README: all listed values are machine-learned estimates of what the stated method would give and should not be cited as calculations or measurements. Some random noise has been added.

Estimated pairwise binding energy for Ga2O3 with one W atom in an interstitial position sitting right next to substitutional Au on the Ga site (remark: all defects neutral) (ML-HSE06): 5.84 eV.
If ML-HSE06 is used for a complex of W on the Y sublattice and the V_O defect at nearest-neighbour separation in Y2O3, the resulting pair dissociation energy (energy needed to split the neutral pair into isolated neutral defects) is 0.2 eV.
When a defect pair in rhombohedral LaAlO3 with C on the O sublattice next to an interstitial Ti atom is treated with ML-HSE06, the neutral-pair binding energy is 5.3 eV.
For interstitial N and an extra Na atom between lattice sites side by side in zinc-blende InP, the pair stabilization energy (energy saved by combining two neutral defects into a neutral complex) at the ML-HSE06 level of theory is about 1.7 eV.
Next is the nearest-neighbour configuration of a vacancy on the S sublattice and a single Zr atom replacing W in monolayer WS2, where ML-HSE06 puts the association energy (energy released on pairing, with all species neutral) at 0.5 eV.
Result for the 1NN complex of the Ti_i defect with Sb occupying one O site in rutile GeO2, ML-HSE06 level, pairing energy (isolated neutral defects minus neutral pair, positive if bound): about 0.6 eV.
